Machine-learning estimates, not calculations

When orthorhombic Cu3Ge (100) deposited on hcp Tl (0001) is calculated with estimated r2SCAN+rVV10, the work of separation is 1.37 J/m².

When trigonal TiSe2 (0001) deposited on rhombohedral BaTiF6 (11-20) is calculated with estimated r2SCAN+rVV10 (remark: this method failed a lab check: work of separation), the work of separation is 0.16 J/m².

When Fm-3m Cu(100) on Fm-3m SrO(100) is calculated with estimated r2SCAN+rVV10 (remark: this method failed a lab check: work of separation), the work of separation is 0.92 J/m².

When fcc Ni (100) deposited on rhombohedral NaInS2 (10-14) is calculated with estimated r2SCAN+rVV10 (remark: this method failed a lab check: work of separation), the work of separation is 1.92 J/m².

When tetragonal Fe2B (101) deposited on cubic CoSi2 (111) is calculated with estimated r2SCAN+rVV10, the work of separation is 3.86 J/m².

We ran estimated r2SCAN+rVV10 on orthorhombic IrSi (101) deposited on cubic Gd2O3 (110) (remark: this method failed a lab check: work of separation) and found that its work of separation is 1.54 J/m².

When fcc Ag (111) deposited on rhombohedral SbI3 (01-12) is calculated with estimated r2SCAN+rVV10 (remark: this method failed a lab check: work of separation), the work of separation is 0.7 J/m².

We ran estimated r2SCAN+rVV10 on Im-3m Mo(100) on Pnma Cr3C(010) and found that its work of separation is 5.95 J/m².

When F-43m BP(110) on P4/nmm BaHCl(001) is calculated with estimated r2SCAN+rVV10, the work of separation is 0.31 J/m².

We ran estimated r2SCAN+rVV10 on the Ir (111)/TiAl-terminated Ti3AlN (111) interface (remark: this method has passed no lab check, and failed one on pairs that react) and found that its work of separation is 5.98 J/m².

When hexagonal Ru (10-10) deposited on C40 TaGe2 (10-11) is calculated with estimated r2SCAN+rVV10, the work of separation is 4.13 J/m².

We ran estimated r2SCAN+rVV10 on F-43m ZnTe(110) on F-43m TiPtSn(110) and found that its work of separation is 1.8 J/m².